# ML estimates for known or invented materials

[ML-r2SCAN] tetragonal F1 I1 Ni2 Y5 [I4/mcm]: elastic constant C66 = 28 GPa
[ML-r²SCAN+U+rVV10] monoclinic Cl12 Mn1 V5 [C2/m]: elastic constant C66 = 19 GPa
[ML-r2SCAN] monoclinic Ag1 Ba2 Zn1 [P2_1/c]: elastic constant C66 = 8 GPa
[ML-r²SCAN+rVV10] monoclinic H1 In4 N5 [P2_1/c]: elastic constant C66 = 54 GPa